# Output of a DFT surrogate for real and hypothetical materials (not calculations)

Formula; Space group; Functional; η_max of an ideal 0.5 μm thick solar cell (direct transitions only) [%]
monoclinic Cs₆Te₂O₉; C2/c; ML-r²SCAN shifted to the HSE06 gap; 0.1
orthorhombic Mn₂SiS₄; Pnma; ML-r²SCAN shifted to the HSE06 gap; 3.5